Estimates for ideal, clean interfaces

estimated r²SCAN+rVV10 run on Ba(110)/Ti-ended Ti₂SC(0001) (211 MAX structure) interface (remark: this method has passed no lab check, and failed one on pairs that react) finished: work of separation = 1.68 J/m²
estimated r²SCAN+rVV10 run on P63/mmc NiSb(10-11) on Pmmm KAuO2(010) (remark: this method failed a lab check: work of separation) finished: work of separation = 0.64 J/m²
estimated r²SCAN+rVV10 run on Co₂Si(001) [Pnma] on Cu(110) [Fm3̄m] finished: work of separation = 3.41 J/m²
estimated r²SCAN+rVV10 run on I4/mcm Ni2B(101) on Fm-3m ZrO2(111) (remark: this method failed a lab check: work of separation) finished: work of separation = 1.51 J/m²
estimated r²SCAN+rVV10 run on PbTiO₃(100) [P4mm] on Bi₂OS₂(001) [P4/nmm] finished: work of separation = 1.21 J/m²
estimated r²SCAN+rVV10 run on Sc₅Ge₃(0001) [P6₃/mcm] on Zr₅Al₃C(0001) [P6₃/mcm] finished: work of separation = 3.78 J/m²
estimated r²SCAN+rVV10 run on SrPd₂(100) [Fd3̄m] on PrSF(001) [P4/nmm] (remark: this method failed a lab check: work of separation) finished: work of separation = 1.47 J/m²
estimated r²SCAN+rVV10 run on BiAlO₃(112̄0) [R3c] on La₃TaO₇(001) [Cmcm] finished: work of separation = 1.81 J/m²
estimated r²SCAN+rVV10 run on YPt₃(100) [Pm3̄m] on Ba₂ZrO₄(001) [I4/mmm] (remark: this method failed a lab check: work of separation) finished: work of separation = 1.95 J/m²
estimated r²SCAN+rVV10 run on Cmcm HfGe2(010) on P6/mmm YbSi2(10-11) finished: work of separation = 1.99 J/m²
estimated r²SCAN+rVV10 run on TaTe₂(201̄) [C2/m] on Al(111) [Fm3̄m] finished: work of separation = 0.62 J/m²
estimated r²SCAN+rVV10 run on Pnma Pt3Ge2(101) on Pnnm Bi2O2S(021) (remark: this method failed a lab check: work of separation) finished: work of separation = 0.94 J/m²
estimated r²SCAN+rVV10 run on Nb₂AlC(101̄0) [P6₃/mmc] on LuPd(110) [Pm3̄m] finished: work of separation = 2.08 J/m²
estimated r²SCAN+rVV10 run on SrPd₅(112̄1) [P6/mmm] on Mg₂SiO₄(010) [Pnma] (remark: this method failed a lab check: work of separation) finished: work of separation = 1.47 J/m²
estimated r²SCAN+rVV10 run on SiO₂(101̄1) [P3₂21] on Sn₂S₃(001) [Pnma] finished: work of separation = 1.31 J/m²
estimated r²SCAN+rVV10 run on YAg(100) [Pm3̄m] on LuIr₂(110) [Fd3̄m] finished: work of separation = 4.46 J/m²
estimated r²SCAN+rVV10 run on F-43m AlAs(111)A on F-43m ZnSe(111)B finished: work of separation = 1.97 J/m²
estimated r²SCAN+rVV10 run on Mn₂Au(103) [I4/mmm] on BaTiO₃(112̄0) [R3m] (remark: this method failed a lab check: work of separation) finished: work of separation = 1.43 J/m²
estimated r²SCAN+rVV10 run on Ti₃Se₄(101̄0) [P6₃/m] on Co₂FeAl(111) [Fm3̄m] finished: work of separation = 2.54 J/m²
estimated r²SCAN+rVV10 run on Ti₈C₅(011̄5) [R3̄m] on TiAl₃(101) [I4/mmm] finished: work of separation = 3.61 J/m²
estimated r²SCAN+rVV10 run on LaCu₂(0001) [P6/mmm] on LuNbO₄(010) [C2/c] (remark: this method failed a lab check: work of separation) finished: work of separation = 1.2 J/m²
estimated r²SCAN+rVV10 run on ZnGeP₂(110) [I4̄2d] on RbErO₂(101̄4) [R3̄m] finished: work of separation = 0.72 J/m²
estimated r²SCAN+rVV10 run on Cu(111) [Fm3̄m] on TiIr₃(110) [Pm3̄m] finished: work of separation = 3.88 J/m²
estimated r²SCAN+rVV10 run on Ba₂HfS₄(110) [I4/mmm] on CuInSe₂(101) [I4̄2d] finished: work of separation = 0.73 J/m²
estimated r²SCAN+rVV10 run on Nb₃Al₂C(110) [P4₁32] on SrMoO₄(101) [I4₁/a] (remark: this method failed a lab check: work of separation) finished: work of separation = 1.2 J/m²
estimated r²SCAN+rVV10 run on Ta₂Ni(110) [I4/mcm] on Ti(101̄0) [P6₃/mmc] finished: work of separation = 5.26 J/m²
estimated r²SCAN+rVV10 run on ThTe(100) [Pm3̄m] on Y₂BiO₂(001) [I4/mmm] finished: work of separation = 3.52 J/m²
estimated r²SCAN+rVV10 run on Ni₃C(112̄3) [R3̄c] on NiSb₂(110) [Pnnm] finished: work of separation = 2.93 J/m²
estimated r²SCAN+rVV10 run on Tl(0001) on Nb2C(0001) (anti-CdI2 structure) (remark: this method has passed no lab check, and failed one on pairs that react) finished: work of separation = 2.35 J/m²
estimated r²SCAN+rVV10 run on ZnGeAs₂(110) [I4̄2d] on HgCdTe₂(100) [P4̄m2] [zincblende (110)] finished: work of separation = 0.55 J/m²
estimated r²SCAN+rVV10 run on Ba₂Nb₅O₉(001) [P4/mmm] on Ga₂O₃(100) [C2/m] (remark: this method failed a lab check: work of separation) finished: work of separation = 1.65 J/m²
estimated r²SCAN+rVV10 run on W₂C(111) [Pbcn] on LuPd(110) [Pm3̄m] finished: work of separation = 3.35 J/m²